Surrogate-model predictions for known or invented materials

[ML-r2SCAN meta-GGA] Ga₂Sc in Imma: phonon contribution to the Helmholtz free energy (T = 100 K) = 26.6 meV per atom
[ML-r2SCAN meta-GGA] In₈CaSr₃Ba₄ in Cmcm: highest lattice vibrational frequency = 156 cm⁻¹
[ML-r2SCAN meta-GGA] V₅Ti₄B₆ in P4/mbm: magnitude of the spin polarisation P at the Fermi energy = 0.5 %
[ML-r2SCAN+rVV10 with HSE06 band edges] Fm-3m KCl(110) on P2/c GdTaO4(001) (remark: 4f levels left out): conduction-band edge of KCl above that of GdTaO₄ = 0.96 eV
[ML-r2SCAN meta-GGA] V₂Y₂Ge₂C in I4/mmm: total magnetic moment per atom = 0.001 μB per atom
[ML-r2SCAN meta-GGA] AgIrMg₂ in F4̄3m: shear wave velocity = 1.90 km s⁻¹
[ML-r2SCAN+rVV10] Sn₂NiGeSb₄ in I4̄2m: Im(ε) at 633 nm = 19.9
[ML-r2SCAN+rVV10] L12-ordered CuAu₃(100) covered by cubic Ir(110): d_min (film–substrate) = 2.62 Å
[ML-r2SCAN meta-GGA] Ir₄Pd₃Nb in C2/m: SOC-corrected formation energy = -0.22 eV atom⁻¹
[ML-r2SCAN meta-GGA] InPt₂Ce₂ in P4/mbm: cell volume per atom = 23.5 Å³/atom
[ML-r2SCAN meta-GGA] K2Ag2ZrSe4 in C222: r²SCAN energy gap without spin-orbit interaction = 1.96 eV
[ML-r2SCAN+rVV10] YTe₂ in P3̄m1: bulk modulus of elasticity = 27 GPa